Estimated by a model fitted to DFT

[ML-r2SCAN+rVV10] Pd₁₃Te₃(100)/TiAl(001): work of separation W_sep = 4.7 J/m^2
[ML-r2SCAN+rVV10] LaCd(110)/Si(111) (remark: this method failed a lab check: work of separation): work of separation W_sep = 2.7 J/m^2
[ML-r2SCAN+rVV10] YbPd(111)/CaGa₂As₂(101̄4) (remark: this method failed a lab check: work of separation): work of separation W_sep = 1.8 J/m^2
[ML-r2SCAN+rVV10] CsPbCl₃(100)/NaInSe₂(101̄4): work of separation W_sep = 0.5 J/m^2
[ML-r2SCAN+rVV10] CsAuCl₃(112)/Rb₂TeCl₆(110): work of separation W_sep = 0.2 J/m^2
[ML-r2SCAN+rVV10] PtGe₂(010)/TiGe₂(111): work of separation W_sep = 1.7 J/m^2
[ML-r2SCAN+rVV10] NbSe₂(0001)/TlErS₂(0001) (remark: this method failed a lab check: work of separation): work of separation W_sep = 0.3 J/m^2
[ML-r2SCAN+rVV10] B₁₃C₂(011̄2)/SnWO₄(010) (remark: this method failed a lab check: work of separation): work of separation W_sep = 2.3 J/m^2
[ML-r2SCAN+rVV10] NiSi(011)/HgCdO₂(100) (remark: this method failed a lab check: work of separation): work of separation W_sep = 1.8 J/m^2
[ML-r2SCAN+rVV10] Ru(101̄1)/Li₃N(101̄0) (remark: this method failed a lab check: work of separation): work of separation W_sep = 2 J/m^2
[ML-r2SCAN+rVV10] V₃Sb(100)/ScB₂(101̄1): work of separation W_sep = 3.4 J/m^2
[ML-r2SCAN+rVV10] I41md NbP(101) on Pnma GdScO3(001) (remark: this method failed a lab check: work of separation): work of separation W_sep = 1.7 J/m^2
[ML-r2SCAN+rVV10] orthorhombic perovskite-structured LaInO₃(001) with a W(110) overlayer (remark: this method failed a lab check: a work of adhesion's change between two substrates): work of separation W_sep = 2.8 J/m^2
[ML-r2SCAN+rVV10] Ag(111)/InP(100) (remark: this method failed a lab check: work of separation): work of separation W_sep = 1.5 J/m^2
[ML-r2SCAN+rVV10] V₃Ge(110)/Co₂MnSi(110): work of separation W_sep = 4.8 J/m^2
[ML-r2SCAN+rVV10] Ta(110)/PtSn₂(110): work of separation W_sep = 3.4 J/m^2
[ML-r2SCAN+rVV10] TaRu(111)/Pd₃S(111): work of separation W_sep = 4.6 J/m^2
[ML-r2SCAN+rVV10] Pd₄Se(100)/Cr₂AlC(0001): work of separation W_sep = 5.2 J/m^2
[ML-r2SCAN+rVV10] V₃Ge(110)/Cu₃Au(111): work of separation W_sep = 3.6 J/m^2
[ML-r2SCAN+rVV10] P63/mmc PtSn(10-10) on Fm-3m TbAs(100): work of separation W_sep = 1.2 J/m^2
[ML-r2SCAN+rVV10] C40-structured TaSi₂(0001) with an Ag(111) overlayer (remark: this method has passed no lab check, and failed one on pairs that react): work of separation W_sep = 2.3 J/m^2
[ML-r2SCAN+rVV10] NdCd(110)/Rb₂PtC₂(101̄0) (remark: this method failed a lab check: work of separation): work of separation W_sep = 0.7 J/m^2
[ML-r2SCAN+rVV10] cubic CuI(111)A/hexagonal CdSe(101̄0): work of separation W_sep = 0.5 J/m^2
[ML-r2SCAN+rVV10] P213 OsSi(110) on Pnma SrHfO3(001): work of separation W_sep = 1.8 J/m^2
[ML-r2SCAN+rVV10] Pm-3m NiAl(110) on I41/amd Sn(101): work of separation W_sep = 1.8 J/m^2
[ML-r2SCAN+rVV10] Ni₃S₂(011̄2)/Pt₂Si₃(0001): work of separation W_sep = 2.7 J/m^2
[ML-r2SCAN+rVV10] Ni(100)/Ti₅Si₃(101̄0): work of separation W_sep = 5.4 J/m^2
[ML-r2SCAN+rVV10] PdTe₂(0001)/ThP(100): work of separation W_sep = 1.2 J/m^2
[ML-r2SCAN+rVV10] HfS₂(0001)/NaN₃(112̄0): work of separation W_sep = 0.3 J/m^2
[ML-r2SCAN+rVV10] AlInAs₂(001) [zincblende (100)]/ZnAl₂Te₄(100): work of separation W_sep = 0.4 J/m^2
[ML-r2SCAN+rVV10] R-3m BaSiF6(11-20) on Fd-3m ZnAl2S4(111): work of separation W_sep = 0.6 J/m^2
[ML-r2SCAN+rVV10] I-42m Cu2ZnGeSe4(101) on Fd-3m Si(100): work of separation W_sep = 1.5 J/m^2